Estimated by a model fitted to DFT

estimated r²SCAN+rVV10 gives P21/c Ca3WO6(001) on Fm-3m CrN(100) a work of interfacial separation of 2.03 J m-2.
estimated r²SCAN+rVV10 gives a film of cubic VH2(111) on tetragonal NbP(103) a work of interfacial separation of 2.14 J m-2.
estimated r²SCAN+rVV10 predicts that a film of trigonal Nd2O2Se(0001) on rosiaite-type PbSb2O6(11-20) has a work of interfacial separation of 1.53 J m-2.
estimated r²SCAN+rVV10 gives a film of rhombohedral ScCl3(0001) on NaCl-type NaI(100) a work of interfacial separation of 0.18 J m-2.
estimated r²SCAN+rVV10 predicts that a film of trigonal ZrS2(0001) on rhombohedral YI3(0001) has a work of interfacial separation of 0.21 J m-2.
estimated r²SCAN+rVV10 predicts that a film of monoclinic Te2O5(001) on cubic GaP(110) has a work of interfacial separation of 1.09 J m-2.
estimated r²SCAN+rVV10 gives a film of tetragonal MoB(001) on tetragonal TiSb2(101) a work of interfacial separation of 2.45 J m-2.
estimated r²SCAN+rVV10 predicts that a film of CsCl-type YAg(110) on hexagonal Sr(0001) has a work of interfacial separation of 1.27 J m-2.
estimated r²SCAN+rVV10 gives a film of cubic LaRh2(110) on orthorhombic Gd3NbO7(100) (remark: this method failed a lab check: work of separation) a work of interfacial separation of 2.38 J m-2.
estimated r²SCAN+rVV10 predicts that a film of tetragonal NbTe4(100) on cubic Ge(110) (remark: this method failed a lab check: work of separation) has a work of interfacial separation of 0.79 J m-2.
estimated r²SCAN+rVV10 predicts that Fm-3m Ag(111) on Pna21 ZnCl2(100) (remark: this method failed a lab check: work of separation) has a work of interfacial separation of 0.77 J m-2.
estimated r²SCAN+rVV10 predicts that P4/mmm TiAl(001) on Fm-3m Li3Sb(100) (remark: this method failed a lab check: work of separation) has a work of interfacial separation of 1.91 J m-2.